* Sn14Ir3AuN4 (Cmmm): ML-r²SCAN plasma frequency 2.76 eV
* ZrSiTe–ML Sb$_2$Te$_3$ interface: ML-r2SCAN+rVV10 with HSE06 band edges (remark: this method failed a lab check) n-type barrier height 0.39 eV
* BaLaYCu$_3$Bi$_4$ (No. 9): ML-HSE06 estimated band gap E$_g$ 0.05 eV
* Mg$_3$H$_5$F (No. 10): ML-HSE06 estimated band gap E$_g$ 4.87 eV
* amorphous SiO$_2$/HfO$_2$ with a mixed-oxide dipole layer (75% Be, 25% Ga): ML-r²SCAN (remark: a learned potential made the glass; this method failed a lab check; the HfO2 is largely crystalline) threshold voltage shift 0.136 V
* CaTeBi$_2$ (No. 139): ML-r2SCAN+rVV10 bulk modulus K 43.0 GPa
* Zr5Co11Si4B6 (Pmmn), (012) surface: ML-RPBE RPBE ΔE$_{ads}$(*H) -0.81 eV
* a-Hf$_{0.62}$Al$_{0.3}$Si$_{0.08}$O$_{1.85}$: ML-r2SCAN+rVV10 (remark: a learned potential made the glass) Young's modulus E 146 GPa
* Au (No. 225), isolated Cu solute atom: ML-r²SCAN solution energy referenced to the solute's elemental chemical potential 0.02 eV
* ZrSnCl6 (Cmme): ML-r2SCAN+rVV10 effective mass of holes 1.24 m_e
* CdBeS$_2$ (cadmium beryllium sulfide) (No. 33), N substituting for S: ML-r2SCAN with HSE06 band edges (remark: further charges may be stable) charge-state transition level (+/0) referenced to the VBM 0.56 eV
* NaAcMo$_2$O$_8$ (sodium actinium molybdenum oxide) (No. 82): ML-r²SCAN effective mass of holes 3.9 m_e